monoclinic O₁₅Ra₁₂Ru₂ (space group C2/m) by ML-r²SCAN -> incompressibility 72 GPa
monoclinic Ca₃P₄Si₂ (space group P2₁/c), vacancy on the P sublattice by ML-r2SCAN with HSE06 band edges (remark: further charges may be stable) -> (+1/0) defect level above the top of the valence band 1.54 eV
orthorhombic Al₂As₆Ba₅ (space group Pbam), at a temperature of 300 K by ML-r2SCAN+rVV10 -> lattice thermal conductivity without isotope scattering 1.97 W/m·K
rhombohedral As₂Cd₂SSr₂ (space group R3̄m) by ML-r2SCAN+rVV10 -> hole mass 0.46 m_e
Sr4TcRh2O9 (space group P321) by ML-r2SCAN+U -> E_form -2.31 eV/atom
monolayer PdSe2 on In(001) by ML-r2SCAN+rVV10 -> unrelaxed separation energy per unit area 0.68 J m⁻²
crystalline MoNi on top of a-HfO₂ by ML-r²SCAN (remark: a learned potential made the glass) -> unrelaxed interfacial separation energy per unit area 2.63 J m⁻²
Ag2Ti2O7 (space group Fd-3m), neutral O vacancy, O-rich by ML-r²SCAN -> defect formation enthalpy ΔH_f 0.08 eV
La4CoTe3 (space group P63mc) by ML-r²SCAN -> ħω_p 1.33 eV
monoclinic BaN₂ (space group C2/c) by ML-r²SCAN (remark: without LO-TO splitting) -> highest Γ-point phonon frequency 1550 cm^-1
orthorhombic Ag₂PbS₂Se₂Sn (space group Fmm2) by ML-r2SCAN+rVV10 -> hole mass 0.52 m_e
(1 1 3) tetragonal H₃HfZr₂ surface (space group P4/mmm) by ML-r²SCAN -> WF 3.63 eV
orthorhombic Co₈ScZr₃ (space group Pmm2) by ML-r²SCAN -> E_form -0.22 eV/atom
InₓAl₁₋ₓAs (x = 0.5625)/AlAs₁₋ₓSbₓ (x = 0.4375), (110) orientation, at the in-plane lattice constant of GaAs by ML-HSE06 with spin–orbit coupling (remark: this method failed a lab check) -> barrier height for holes going from In₀.₅₆₂₅Al₀.₄₃₇₅As to AlAs₀.₅₆₂₅Sb₀.₄₃₇₅ -0.19 eV
La4Ni2ThTe8 (space group I-4) by ML-r2SCAN+rVV10 -> hole mass 1.68 m_e
hexagonal Ca₂Ge₇Ni₁₂ (space group P6̄) by ML-HSE -> estimated VBM–CBM gap 0.00 eV
tetragonal Ag₂Br₂Cl₂Pt (space group I4/m) by ML-r2SCAN+rVV10 -> estimated VBM–CBM gap 1.51 eV
monoclinic Cd₂O₆Rb₂Te (space group C2/m) by ML-r²SCAN -> average linear thermal expansivity at room temperature 13.6 ×10⁻⁶ K⁻¹
monoclinic Gd₂O₁₁Po₄ (space group C2/c), Ti incorporated on the Gd sublattice, in the growth regime where the defect forms most readily by ML-r2SCAN with HSE06 band edges (remark: further charges may be stable) -> formation energy ΔE_f with the Fermi level at the center of the bandgap 1.36 eV
(101̄1) hexagonal CrP surface (space group P6₃/mmc) by ML-r²SCAN -> WF 4.35 eV
rhombohedral AuBa₃Bi₅K₂ (space group R3̄) by ML-r2SCAN+rVV10 -> effective mass of electrons 0.53 m_e
tetragonal AlGa₂La₄Pd₇Sn₂ (space group P4mm) by ML-r²SCAN -> G-modulus 22.6 GPa
TaSiSnPd4Rh2 (space group I4/mmm), Sn and Ta on each other's sites, charge: 0 by ML-r²SCAN -> swap energy ΔE_swap for two nearby atoms 0.96 eV
Si0.09375Ge0.90625/Zn0.5625Mg0.4375S0.8125Se0.1875 on GaAs(001) by ML-HSE06 with spin–orbit coupling (remark: this method failed a lab check) -> barrier height for electrons going from Si₀.₀₉₃₇₅Ge₀.₉₀₆₂₅ to Zn₀.₅₆₂₅Mg₀.₄₃₇₅S₀.₈₁₂₅Se₀.₁₈₇₅ 0.18 eV